ML estimates for materials that may not exist (not calculations).

With ML-r2SCAN meta-GGA, we obtain for a-Si0.47La0.32Al0.21O1.056N0.453 (remark: a learned potential made the glass) an energy of formation of -2.65 eV/atom.
With ML-r2SCAN meta-GGA, we obtain for a dilute Sn dopant in body-centered cubic Al a heat of solution with respect to the pure elemental solute of 1.12 eV.
With an ML model of a dielectric-dependent hybrid + SOC, we obtain for the Sr0.5Pb0.5HfO3/SrTi0.75Ge0.25O3 interface, coherently strained to (001)-oriented BiAl0.25Sc0.75O3 (remark: this method failed a lab check) a band offset CBM(SrTi0.75Ge0.25O3) − CBM(Sr0.5Pb0.5HfO3) of -1.12 eV.
Calculations on GaAs0.25Sb0.75/AlAs0.0625P0.9375 on Al0.875Ga0.125P0.6875Sb0.3125(110) with ML-HSE06 + SOC (remark: this method failed a lab check) yield a band offset VBM(GaAs0.25Sb0.75) − VBM(AlAs0.0625P0.9375) of 1.73 eV.
Calculations on CsPoPa2O3N3 (space group C2/m, no. 12) with ML-r2SCAN+rVV10 yield an E_form of -2.11 eV/atom.
Calculations on interstitial manganese diffusion in La3Mn2C6 (space group P63/m, no. 176) (path: the easiest) with ML-r2SCAN on a learned potential's paths yield a migration barrier of 1.01 eV.
Calculations on amorphous 59.2SnO2-20.4Ga2O3-20.4In2O3 (mol%) with ML-r2SCAN+rVV10 (remark: a learned potential made the glass) yield a mass density (ρ) of 6.38 g/cc.
With ML-r2SCAN meta-GGA, we obtain for Sr2RhGa2 (space group C2/m, no. 12) an E_form of -0.55 eV/atom.